Calculated results with some random noise added

[approximate DFT-HSE06] monoclinic HfO2, Sc–Si complex (Sc_Hf–Si_Hf): pairing energy for Sc_Hf′ + Si_Hf′ → (Sc_Hf-Si_Hf)′′ (positive = bound) = 0.08 eV